{"compound": "orthorhombic Er₂SiS₅", "space_group": "Pnma, no. 62", "system": "niobium at the silicon position (Nb_Si)", "method": "ML-DD-RSH-CAM", "remark": "further charges may be stable; 4f levels left out", "trap level E_t − E_v (+/0) [eV]": 1.39}
{"compound": "melt-quenched amorphous Si₂₁.₉Ta₇.₂Sc₃.₆O₆₇.₃", "method": "ML-DFT-r2SCAN", "remark": "a learned potential made the glass", "energy of formation per atom [eV/atom]": -2.99}
{"compound": "MgZnO (37.5% Mg)–AlGaN (56.25% Al) heterointerface, pseudomorphic on GaN(0001)", "method": "ML-HSE06 with spin–orbit coupling", "remark": "this method failed a lab check", "CBO (Al₀.₅₆₂₅Ga₀.₄₃₇₅N relative to Mg₀.₃₇₅Zn₀.₆₂₅O) [eV]": 0.51}
{"compound": "amorphous Nb0.9Zr0.1O2.45 on GaN", "method": "ML-r²SCAN with hybrid band edges", "remark": "a learned potential made the glass; this method failed a lab check", "conduction-band offset ΔE_c (Nb₀.₉Zr₀.₁O₂.₄₅ relative to GaN) [eV]": 0.80}
{"compound": "a-SiO₂/a-HfO₂ interface with Be–Li oxide interlayer (cation ratio 75:25)", "method": "ML-DFT-r2SCAN", "remark": "a learned potential made the glass; this method failed a lab check; the HfO2 is largely crystalline", "Vth change [V]": -0.226}
{"compound": "In0.75Al0.25As0.375Sb0.625/In0.8125Al0.1875As0.875P0.125 on InAs(001)", "method": "ML-HSE06 with spin–orbit coupling", "remark": "this method failed a lab check", "CBO (In₀.₈₁₂₅Al₀.₁₈₇₅As₀.₈₇₅P₀.₁₂₅ relative to In₀.₇₅Al₀.₂₅As₀.₃₇₅Sb₀.₆₂₅) [eV]": -0.38}
{"compound": "a-SiO₂/a-HfO₂ interface with Pm–Gd oxide interlayer (cation ratio 75:25)", "method": "ML-DFT-r2SCAN", "remark": "a learned potential made the glass; this method failed a lab check; the HfO2 is largely crystalline", "Vth change [V]": -0.532}
{"compound": "Fm-3m Pt(100) on I-42d CuGaSe2(110)", "method": "ML-r²SCAN+rVV10", "remark": "this method failed a lab check", "ideal work of separation [J m⁻²]": 2.31}
{"compound": "melt-quenched amorphous Si₂₄.₉Sr₅.₈Y₅.₈La₁.₉O₅₀.₅N₁₁.₁", "method": "ML-r²SCAN+rVV10", "remark": "a learned potential made the glass", "ρ [g/cm3]": 3.56}
{"compound": "triclinic Ta₄TiMn₃O₁₆", "space_group": "P1̄, no. 2", "method": "ML-DFT-r2SCAN", "m_h [mₑ]": 4.3}
{"compound": "melt-quenched amorphous Al₂₈.₃Nb₇.₁Lu₁.₉O₆₂.₈", "method": "ML-r²SCAN+rVV10", "remark": "a learned potential made the glass", "ρ [g/cm3]": 4.00}
{"compound": "Na2CaPaS4", "space_group": "P2/m", "method": "ML-r²SCAN+rVV10", "average electron effective mass [mₑ]": 3.5}
{"compound": "rhombohedral Nb₃Zn₂InIr₄Rh₂", "space_group": "R3, no. 146", "method": "ML-DFT-r2SCAN", "plasma energy [eV]": 1.67}
{"compound": "hexagonal Nb₂Fe₉Ni₃P₇", "space_group": "P6̄, no. 174", "method": "ML-DFT-r2SCAN", "predicted VBM–CBM gap [eV]": 0.00}
{"compound": "Fm-3m Au(111) on Pbca ZnSb(100)", "method": "ML-r²SCAN+rVV10 with HSE06 band edges", "remark": "this method failed a lab check", "E_c − E_F at the interface [eV]": 0.64}
{"compound": "tetragonal Cs₃PdH₅", "space_group": "P4/mbm, no. 127", "method": "ML-DFT-r2SCAN", "predicted VBM–CBM gap [eV]": 2.66}